Formula	Space group	Functional	Minimum lattice thermal conductivity κ_min [W/m-K]
cubic Zr3Au3As4	I-43d, cubic	ML-DFT (r2SCAN)	0.619